Rough figures, taken from calculations and perturbed at random.

The segregation energy at the most favourable site obtained with approximate r2SCAN meta-GGA for the Ta host with S solute at T = 450 K is about -3.67 eV.
This section concerns Ta in W at 650 K, whose segregation energy at the most favourable site in approximate r2SCAN meta-GGA is -0.11 eV.
System: the Ag host with Br solute at T = 650 K; functional: approximate r2SCAN meta-GGA; segregation energy at the most favourable site: about -0.4 eV.
The approximate r2SCAN meta-GGA segregation energy at the most favourable site for Tc in Ni at 650 K is about -0.3 eV.
